A fitted model's guesses for known or invented materials (not first-principles results):

amorphous ZrO2/crystalline SrMo interface / ML-r²SCAN (remark: a learned potential made the glass) / unrelaxed work of adhesion: 3.24 J m⁻²
orthorhombic BaCu2Se2(101)/orthorhombic SnS(100) heterojunction / ML-r2SCAN+rVV10 with HSE06 band edges / valence band step from SnS to BaCu2Se2: 0.23 eV
NbTa3Tc4 (P2_1/c, monoclinic) / ML-r²SCAN / modulus of rigidity (G): 130 GPa
a-Si–In–Al–O (25.2 at.% Si, 5.9 at.% In, 3.8 at.% Al and 65 at.% O) / ML-r2SCAN+rVV10 (remark: a learned potential made the glass) / energy of formation ΔE_f: -2.77 eV per atom
Al3MnSc4(010) (Pmmm, orthorhombic) / ML-RPBE / RPBE adsorption energy of OH: -2.04 eV
hexagonal Ti2GaC(0001)/tetragonal AgAlTe2(101) Schottky contact / ML-r2SCAN+rVV10 with HSE06 band edges (remark: this method failed a lab check) / Schottky barrier to the conduction band: 0.93 eV
Rh2Si(111) (Fm-3m, cubic) / ML-r²SCAN / γ_surf: 1.83 J m⁻²
CoIn2 on CdS(0001) / ML-r2SCAN with HSE06 band edges (remark: this method failed a lab check) / Schottky barrier to the conduction band: 0.16 eV
cubic Mo3Ge(100)/tetragonal MgGeP2(001) Schottky contact / ML-r2SCAN+rVV10 with HSE06 band edges (remark: this method failed a lab check) / Schottky barrier to the conduction band: 1.12 eV
amorphous Ge38Te29As14S19 / ML-r2SCAN with HSE06's shift (remark: a learned potential made the glass; this method failed a lab check) / estimated Tauc gap energy E_T: 0.64 eV
MgCd2Bi2Te5S (C2/c) / ML-r2SCAN+rVV10 (remark: without LO-TO splitting) / highest phonon wavenumber at q = 0 (without LO–TO splitting): 287 1/cm
BeP2Si(100) (Pca2_1, orthorhombic) / an ML model of the study of adsorption in HSE06+D4 (starting from r2SCAN's structures) / adsorption energy ΔE_H calculated with HSE06+D4: -0.51 eV
Cu2PbS2Se (Cmc2_1, orthorhombic) / ML-r2SCAN+rVV10 / E_form: -0.27 eV per atom
amorphous Sr88La7Ta5 oxide / ML-r²SCAN (remark: a learned potential made the glass) / DC dielectric constant: 14.7
Ba3AgAl (P21/m), (111) surface / ML-r²SCAN / γ_surf: 0.40 J m⁻²
InLu16Se32Sn7 (P-43m, cubic) / ML-r²SCAN / E_form: -1.55 eV per atom
BeS2Zn (Pna2_1, orthorhombic) / ML-r2SCAN+rVV10 / hole effective mass: 0.97 m₀
In0.125Ga0.875As0.625P0.375/CdMgSe (Cd content 87.5%) heterojunction, strained to Zn0.03Cd0.97S (001) / ML-HSE06+SOC (remark: this method failed a lab check) / conduction band step from In0.125Ga0.875As0.625P0.375 to Cd0.875Mg0.125Se: -0.30 eV
amorphous Bi61La39 oxide / ML-r2SCAN+rVV10 (remark: a learned potential made the glass) / energy of formation ΔE_f: -2.23 eV per atom
amorphous Zr0.7Hf0.3O2 deposited on Ge / ML-r2SCAN with hybrid band edges (remark: a learned potential made the glass; this method failed a lab check) / ΔE_c (Zr0.7Hf0.3O2 relative to Ge): 2.25 eV
LiYNi2Ge2 (Pmc21) / ML-r²SCAN / B_0: 104 GPa
O4SiSr2(02-21) (P-3m1, trigonal) / ML-r²SCAN / ionization potential: 4.24 eV
amorphous Si67P22Y11 oxide / ML-r²SCAN (remark: a learned potential made the glass) / DC dielectric constant: 4.91
VSi2 on an InAlAs2(001) substrate / ML-r²SCAN / energy per unit interface area: 1.68 J m⁻²